Machine-learning estimates, not calculations

Calculations on a Br_O-Cu_i pair in m-HfO2 with estimated HSE06 (remark: shallow levels aren't counted) yield a transition level above valence band (+2/0) of 4.5 eV.
Calculations on the As–vacancy pair moving on the Si sublattice in 3C-SiC (q = +2) with surrogate HSE06 yield a migration barrier of 6.95 eV.